Formula	Functional	Remark	Result
non-crystalline As$_{24}$Ge$_{11}$S$_{17}$Sb$_{7}$Te$_{41}$	ML-HSE06	a learned potential made the glass	predicted gap without tail states 1.6 eV
non-crystalline SiTiO$_{x}$N$_{y}$ (Si:Ti = 56:44, O:N = 71:29)	ML-HSE06	a learned potential made the glass	predicted gap with tail states 3.0 eV
non-crystalline Ge$_{10}$Sb$_{12}$Se$_{10}$Te$_{68}$	ML-HSE06	a learned potential made the glass	predicted gap without tail states 1.3 eV
non-crystalline As$_{55}$Sb$_{6}$Se$_{8}$Te$_{31}$	ML-HSE06	a learned potential made the glass	predicted gap without tail states 1.4 eV
amorphous Si68Ta22Y10 oxide	ML-HSE06	a learned potential made the glass	predicted gap with tail states 5.2 eV
amorphous La75Si21Y4 oxide	ML-r²SCAN	a learned potential made the glass	predicted gap with tail states 4.1 eV
non-crystalline As$_{11}$Ge$_{18}$S$_{71}$	ML-r2SCAN+D3	a learned potential made the glass	predicted gap without tail states 2.4 eV
non-crystalline Ga$_{8}$Sb$_{32}$Se$_{56}$Ti$_{4}$	ML-HSE06	a learned potential made the glass	predicted gap without tail states 1.9 eV
non-crystalline As$_{31}$Ga$_{8}$Ge$_{16}$Se$_{15}$Te$_{30}$	ML-HSE06	a learned potential made the glass	predicted gap without tail states 1.6 eV
non-crystalline As$_{67}$Ge$_{19}$S$_{14}$	ML-HSE06	a learned potential made the glass	predicted gap without tail states 1.7 eV
non-crystalline Ge$_{3}$Se$_{25}$Si$_{16}$Te$_{56}$	ML-HSE06	a learned potential made the glass	predicted gap without tail states 1.6 eV
amorphous S42As8Te50	ML-HSE06	a learned potential made the glass	predicted gap without tail states 1.5 eV
non-crystalline Ga$_{0.67}$Ta$_{0.18}$Sc$_{0.15}$O$_{1.68}$	ML-HSE06	a learned potential made the glass	predicted gap with tail states 4.6 eV
non-crystalline Ga$_{18}$S$_{63}$Sb$_{19}$	ML-HSE06	a learned potential made the glass	predicted gap without tail states 2.3 eV
non-crystalline Si$_{0.69}$Mg$_{0.27}$Sc$_{0.04}$O$_{1.71}$	ML-HSE06	a learned potential made the glass	predicted gap with tail states 5.6 eV
non-crystalline La$_{0.42}$Si$_{0.39}$Sr$_{0.19}$O$_{1.6}$	ML-HSE06	a learned potential made the glass	predicted gap with tail states 5.4 eV
non-crystalline Ge$_{15}$S$_{55}$Si$_{30}$	ML-r2SCAN+D3	a learned potential made the glass	predicted gap without tail states 2.2 eV
non-crystalline AlSiO$_{x}$N$_{y}$ (Al:Si = 52:48, O:N = 65:35)	ML-HSE06	a learned potential made the glass	predicted gap with tail states 4.4 eV
amorphous Al58Si42 oxide	ML-HSE06	a learned potential made the glass	predicted gap with tail states 5.6 eV
amorphous Ta41Si32Y16Al11 oxide	ML-r²SCAN	a learned potential made the glass	predicted gap with tail states 3.9 eV
non-crystalline AlTaO$_{x}$N$_{y}$ (Al:Ta = 81:19, O:N = 95:5)	ML-r²SCAN	a learned potential made the glass	predicted gap with tail states 3.6 eV
non-crystalline Ga$_{0.97}$Sc$_{0.03}$O$_{1.5}$	ML-HSE06	a learned potential made the glass	predicted gap with tail states 4.1 eV
non-crystalline Sb$_{10}$Se$_{22}$Si$_{26}$Te$_{42}$	ML-HSE06	a learned potential made the glass	predicted gap without tail states 2.0 eV
non-crystalline Ge$_{0.98}$Sr$_{0.02}$O$_{1.98}$	ML-HSE06	a learned potential made the glass	predicted gap with tail states 4.7 eV